All values below are estimates from a machine-learned model of what the named method would give, not calculations or measurements. Some random noise has been added.

The binding energy (positive if they attract) (between neutral defects) obtained with surrogate hybrid DFT (HSE06) for a pair made of N incorporated on the O sublattice and the C interstitial in rhombohedral lanthanum aluminate (R-3c, #167) is about 2.58 eV.
As for the Sc–Co complex (Sc_Si–Co_Si) in zincblende SiGe (ordered alloy phase), the binding energy (positive if they attract) (between neutral defects) with surrogate hybrid DFT (HSE06) comes out at 0.53 eV.
Entry for diamond cubic elemental silicon (Fd3̄m) containing an interstitial carbon atom attached to the Al4V complex (remark: all defects neutral): surrogate hybrid DFT (HSE06) interstitial trapping energy = 4.7 eV.
[surrogate DFT (r2SCAN)] The energy of segregation (dopant at the optimal interface site minus dopant in the semiconductor) for the C_i defect located at the SiGe(001)/Zr2Si boundary (remark: an idealized interface) is -3.3 eV.
For NiGa on SiGe(001) with a single sulfur interstitial at the interface (remark: an idealized interface), the best-site segregation energy at the surrogate DFT (r2SCAN) level of theory is about -1.65 eV.
Density functional theory with surrogate hybrid DFT (HSE06) puts the binding energy (positive if they attract) (between neutral defects) for the (Cu_Si–Nb_i) defect complex in zinc-blende SiGe (ordered alloy phase) at 2.32 eV.
